compound & space group & method & ZPE [meV atom⁻¹] \\
\hline
Ni$_{2}$Al$_{4}$Se & No. 227 & ML-r²SCAN & 42.2 \\
BaPr2MgO5 & P212121 & ML-r²SCAN & 51.4 \\
NiPt(CP)6 & Fm-3m & ML-r²SCAN & 89 \\
CdRb$_{4}$Cs$_{6}$GeSe$_{6}$ & No. 2 & ML-r²SCAN & 14.0 \\
Ho$_{5}$Lu$_{3}$O$_{12}$ & No. 9 & ML-r²SCAN & 57.2 \\
AlBS$_{3}$ & No. 36 & ML-r²SCAN & 64.7 \\
Ba2Ca2P2O & C2/m & ML-r²SCAN & 32.9 \\
Ba3Ag2Te4 & C2/m & ML-r2SCAN+rVV10 & 15.2 \\
HfGeP$_{2}$O$_{8}$ & No. 15 & ML-r²SCAN & 89 \\
Sc$_{2}$MgO$_{4}$ & No. 227 & ML-r²SCAN & 70.5 \\
Mo$_{2}$SrBaO$_{8}$ & No. 119 & ML-r²SCAN & 64.0 \\
AgSbIn2Te4 & I-4 & ML-r2SCAN+rVV10 & 17.7 \\
Sr3Sc2O5F2 & I4/mmm & ML-r²SCAN & 51.8 \\
ZnHgMg$_{2}$Se$_{4}$ & No. 92 & ML-r2SCAN+rVV10 & 29.5 \\
ZnLi & No. 221 & ML-r²SCAN & 39.2 \\
TePt$_{4}$Pb$_{3}$ & No. 2 & ML-r²SCAN & 16.2 \\
BiMnBaF$_{7}$ & No. 15 & ML-r2SCAN+U & 38.9 \\
arsenic oxytrifluoride (AsOF$_{3}$) & No. 1 & ML-r2SCAN+rVV10 & 70.9 \\
GaMg$_{2}$AgS$_{4}$ & No. 121 & ML-r²SCAN & 41.1 \\
Sc$_{2}$MnO$_{2}$S$_{2}$ & No. 8 & ML-r²SCAN & 52.4 \\
SrCr$_{3}$B$_{4}$RuO$_{13}$ & No. 155 & ML-r2SCAN+U & 99 \\
Ca$_{2}$SrZnSb$_{2}$O & No. 107 & ML-r2SCAN+rVV10 & 30.0 \\
AuBi$_{3}$Ti$_{2}$ZrO$_{12}$ & No. 160 & ML-r²SCAN & 58.5 \\
CaSr$_{2}$Se$_{3}$ & No. 164 & ML-r2SCAN+rVV10 & 24.5 \\
Ba$_{4}$Sn$_{2}$As$_{4}$Pd$_{5}$ & No. 123 & ML-r²SCAN & 19.7 \\
BiMgAsO5 & P42/nmc & ML-r²SCAN & 69.6 \\
Rh$_{2}$MoCa & No. 147 & ML-r²SCAN & 28.7 \\
CdSbP & No. 5 & ML-r²SCAN & 29.3 \\
ScSb3O6 & P21/m & ML-r2SCAN+rVV10 & 59.4 \\
AgBaP & No. 107 & ML-r2SCAN+rVV10 & 23.4 \\
MoMnO$_{5}$ & No. 8 & ML-r2SCAN+U & 77 \\
MgSr$_{4}$Te$_{5}$ & No. 166 & ML-r2SCAN+rVV10 & 19.1 \\